Estimated by a model fitted to DFT

Q: What does estimated r2SCAN+rVV10 give for Pd(001)/MoSi<sub>2</sub>(101) (remark: this method has passed no lab check, and failed one on pairs that react)?
A: The work of separation W<sub>sep</sub> is 4.43 J m⁻².

Task: estimate the estimated r2SCAN+rVV10 result for a Pm-3m TmAu(100)/I4/mmm Gd<sub>2</sub>BiO<sub>2</sub>(001) junction.
Answer: work of separation W<sub>sep</sub> 2.71 J m⁻²

Task: estimate the estimated r2SCAN+rVV10 result for Fm-3m HfN(100) on P21/c Ba2TiO4(001) (remark: this method failed a lab check: work of separation).
Answer: work of separation W<sub>sep</sub> 1.18 J m⁻²

Task: estimate the estimated r2SCAN+rVV10 result for a P-6m2 TaN(10-10)/Fm-3m Ir(100) junction.
Answer: work of separation W<sub>sep</sub> 3.09 J m⁻²

Q: What does estimated r2SCAN+rVV10 give for a Pm-3m ScAl<sub>3</sub>(111)/Cmcm NiB(010) junction?
A: The work of separation W<sub>sep</sub> is 2.99 J m⁻².

Task: estimate the estimated r2SCAN+rVV10 result for Pd(001)/Mg-terminated MgB<sub>2</sub>(0001) (remark: this method has passed no lab check, and failed one on pairs that react).
Answer: work of separation W<sub>sep</sub> 4.27 J m⁻²

Task: estimate the estimated r2SCAN+rVV10 result for a Pnma Sr<sub>2</sub>Sn(100)/Pna2<sub>1</sub> ZnGeN<sub>2</sub>(100) junction.
Answer: work of separation W<sub>sep</sub> 1.84 J m⁻²

Q: What does estimated r2SCAN+rVV10 give for Ta(110)/YAlO<sub>3</sub>(001) (remark: this method failed a lab check: a work of adhesion's change between two substrates)?
A: The work of separation W<sub>sep</sub> is 2.12 J m⁻².

Q: What does estimated r2SCAN+rVV10 give for a P6<sub>3</sub>/mmc Re(10-10)/P4/mmm MnAl(201) junction?
A: The work of separation W<sub>sep</sub> is 4.17 J m⁻².

Q: What does estimated r2SCAN+rVV10 give for a R-3m KPrO<sub>2</sub>(0001)/R-3m Bi<sub>2</sub>Te<sub>3</sub>(0001) junction?
A: The work of separation W<sub>sep</sub> is 0.36 J m⁻².

Task: estimate the estimated r2SCAN+rVV10 result for Fd-3m LiGa(111) on Pm-3m TmTl(111).
Answer: work of separation W<sub>sep</sub> 1.53 J m⁻²

Task: estimate the estimated r2SCAN+rVV10 result for an Ibam SiS<sub>2</sub>(010)/Cmc2<sub>1</sub> SrBi<sub>2</sub>Ta<sub>2</sub>O<sub>9</sub>(100) junction.
Answer: work of separation W<sub>sep</sub> 0.32 J m⁻²

Task: estimate the estimated r2SCAN+rVV10 result for an I4/m Nb<sub>5</sub>Te<sub>4</sub>(100)/P-31m SrSb<sub>2</sub>O<sub>6</sub>(10-11) junction (remark: this method failed a lab check: work of separation).
Answer: work of separation W<sub>sep</sub> 0.78 J m⁻²

Q: What does estimated r2SCAN+rVV10 give for a Pmmn Ag<sub>3</sub>Sn(100)/P-3m1 La<sub>2</sub>O<sub>2</sub>S(0001) junction (remark: this method failed a lab check: work of separation)?
A: The work of separation W<sub>sep</sub> is 0.6 J m⁻².

Q: What does estimated r2SCAN+rVV10 give for a C2/m Ni<sub>3</sub>Sn<sub>4</sub>(100)/Pm-3m BaMoO<sub>3</sub>(100) junction?
A: The work of separation W<sub>sep</sub> is 1.92 J m⁻².

Task: estimate the estimated r2SCAN+rVV10 result for a P3<sub>1</sub>21 BeF<sub>2</sub>(10-10)/R-3c GaF<sub>3</sub>(01-12) junction.
Answer: work of separation W<sub>sep</sub> 1.91 J m⁻²

Q: What does estimated r2SCAN+rVV10 give for Sr(001)/Ti<sub>2</sub>N(111) (remark: this method has passed no lab check, and failed one on pairs that react)?
A: The work of separation W<sub>sep</sub> is 1.29 J m⁻².

Q: What does estimated r2SCAN+rVV10 give for a P-42<sub>1</sub>c Pd<sub>4</sub>S(100)/Cmce P(010) junction (remark: this method failed a lab check: work of separation)?
A: The work of separation W<sub>sep</sub> is 2.07 J m⁻².

Task: estimate the estimated r2SCAN+rVV10 result for Pb(001) on TiO2(100) (rutile structure) (remark: this method failed a lab check: a work of adhesion's change between two substrates).
Answer: work of separation W<sub>sep</sub> 0.44 J m⁻²

Task: estimate the estimated r2SCAN+rVV10 result for a Fm-3m Ir(110)/Pm-3m Sc<sub>3</sub>InN(110) junction.
Answer: work of separation W<sub>sep</sub> 4.61 J m⁻²

Task: estimate the estimated r2SCAN+rVV10 result for K(110)/WB(110) (remark: this method has passed no lab check, and failed one on pairs that react).
Answer: work of separation W<sub>sep</sub> 1.18 J m⁻²

Task: estimate the estimated r2SCAN+rVV10 result for a Cmc2<sub>1</sub> MoP<sub>2</sub>(010)/Cmcm CrB(111) junction.
Answer: work of separation W<sub>sep</sub> 2.3 J m⁻²

Task: estimate the estimated r2SCAN+rVV10 result for a P6<sub>3</sub>/mmc Os(10-10)/F-43m AgI(110) junction (remark: this method failed a lab check: work of separation).
Answer: work of separation W<sub>sep</sub> 1.58 J m⁻²

Task: estimate the estimated r2SCAN+rVV10 result for Pnma FeB(210) on Fm-3m Th(100).
Answer: work of separation W<sub>sep</sub> 3.21 J m⁻²

Q: What does estimated r2SCAN+rVV10 give for a Pm-3m ScPt(111)/P-3m1 Hf<sub>2</sub>N<sub>2</sub>S(0001) junction (remark: this method failed a lab check: work of separation)?
A: The work of separation W<sub>sep</sub> is 1.73 J m⁻².

Q: What does estimated r2SCAN+rVV10 give for Fddd SrN6(001) on F-43m InP(100)?
A: The work of separation W<sub>sep</sub> is 0.42 J m⁻².

Q: What does estimated r2SCAN+rVV10 give for a Fd-3m LuIr<sub>2</sub>(100)/Pm-3m Rb<sub>3</sub>AuO(100) junction (remark: this method failed a lab check: work of separation)?
A: The work of separation W<sub>sep</sub> is 1.25 J m⁻².

Task: estimate the estimated r2SCAN+rVV10 result for a Cmcm ZrSi(010)/Fd-3m MgAl<sub>2</sub>O<sub>4</sub>(100) junction (remark: this method failed a lab check: work of separation).
Answer: work of separation W<sub>sep</sub> 1.38 J m⁻²

Task: estimate the estimated r2SCAN+rVV10 result for a Pm-3m YPd<sub>3</sub>(100)/Fm-3m Ir<sub>2</sub>P(110) junction.
Answer: work of separation W<sub>sep</sub> 3.53 J m⁻²

Q: What does estimated r2SCAN+rVV10 give for Fm-3m VN(100) on I41/amd Mg2NF(001) (remark: this method failed a lab check: work of separation)?
A: The work of separation W<sub>sep</sub> is 2.37 J m⁻².

Q: What does estimated r2SCAN+rVV10 give for a Fm-3m Au(111)/P-3m1 Ba<sub>5</sub>Ta<sub>4</sub>O<sub>15</sub>(0001) junction (remark: this method failed a lab check: work of separation)?
A: The work of separation W<sub>sep</sub> is 0.58 J m⁻².

Q: What does estimated r2SCAN+rVV10 give for a Pbam Y<sub>4</sub>C<sub>5</sub>(010)/P6/mmm TaB<sub>2</sub>(10-12) junction?
A: The work of separation W<sub>sep</sub> is 4.12 J m⁻².